The (110) facet of tetragonal C3Hf2Zr in P4/nmm was studied in ML-r2SCAN, where its work function equals 4.13 eV.

Within ML-r2SCAN, the (11-20) facet of hexagonal N3ZnZr5 in P63/mcm is found to have a work function of 3.21 eV.